Task: estimate the ML-r2SCAN+rVV10 on a learned potential's paths result for migration of the cadmium interstitial in CdS in P6_3mc, No. 186 (ion charge: 2, path: the easiest).
Answer: activation energy for migration 0.47 eV

Q: What does an ML model of a dielectric-dependent hybrid with spin–orbit coupling give for the Ba0.5Sr0.5TiO3–PbHfO3 heterointerface on NdScO3(001) (remark: this method failed a lab check)?
A: The valence band offset Ev(first layer) − Ev(second layer) is -0.48 eV.

Task: estimate the ML-r2SCAN+rVV10 result for the BeS(10-12) surface in P3_221, No. 154 (from the bulk band edges).
Answer: ionization energy 6.65 eV

Q: What does ML-r²SCAN give for a dilute Al impurity in fcc Rh?
A: The solution energy relative to the elemental solute is -2.01 eV.

Task: estimate the ML-r²SCAN result for the (121) surface of Rb2PtO2 in Immm.
Answer: γ_surf 0.51 J m⁻²

Q: What does ML-r2SCAN+rVV10 give for HgGeF5 in P-1, No. 2?
A: The shear modulus μ is 15.2 GPa.

Task: estimate the ML-r²SCAN result for La2Cu3AgSn4 in P-4m2, No. 115.
Answer: plasma frequency 4.27 eV

Task: estimate the ML-HSE result for the (0001) surface of LiBe2NbO4 in P63/mmc (from the bulk band edges).
Answer: ionization energy 2.37 eV

Q: What does ML-HSE give for YMg3P3 in P63/mmc?
A: The optical permittivity ε_opt is 7.82.

Task: estimate the ML-r2SCAN with hybrid band edges result for amorphous N0.7Y0.3O1.35 on 4H-SiC (remark: a learned potential made the glass; this method failed a lab check).
Answer: conduction band offset Ec(insulator) − Ec(semiconductor) 0.67 eV

Task: estimate the ML-DD-RSH-CAM result for a phosphorus-site vacancy (V_{P}) in Mg2SnSiP4 in I-4, No. 82 (remark: further charges may be stable).
Answer: (0/-) charge transition level above the VBM 1.70 eV

Task: estimate the ML-r2SCAN+rVV10 result for Li2CdSnS4 in C2/m.
Answer: effective mass (holes) 0.95 m_e